Crystal	Space group	Method	Optical birefringence (λ → ∞)
BPH3C5F9	#162	ML-r²SCAN+rVV10 shifted to the HSE06 gap	0.13
Fe8In2O15	#136	ML-r²SCAN shifted to the HSE06 gap+SOC	0.04
LaPuRb3Se6Y	#4	ML-r²SCAN+rVV10 shifted to the HSE06 gap	0.11
As2In4Se9	#165	ML-r²SCAN shifted to the HSE06 gap+SOC	0.08
Br6MgSr2	#14	ML-r²SCAN+rVV10 shifted to the HSE06 gap	0.013
Nb2NiO10Te2	#2	ML-r²SCAN+U shifted to the HSE06 gap	0.15
Ca4HInS6	#166	ML-r²SCAN shifted to the HSE06 gap	0.020
C2H6CdCl2N10	#14	ML-r²SCAN+rVV10 shifted to the HSE06 gap	0.23
Cs2NaCrH6	P21	ML-r²SCAN shifted to the HSE06 gap	0.007
ClCuH6IO6Se2	#62	ML-r²SCAN shifted to the HSE06 gap	0.11
LiTa2F12	P-1	ML-r²SCAN+rVV10 shifted to the HSE06 gap	0.07
K10Na3LiU11W2O46	C2	ML-r²SCAN shifted to the HSE06 gap	0.022